Machine-learning estimates, not calculations

| compound | functional | remark | work of separation [J m⁻²] |
|---|---|---|---|
| Ir (111)/Nb2C (01−11) interface | ML-r²SCAN+rVV10 | this method has passed no lab check, and failed one on pairs that react | 4.9 |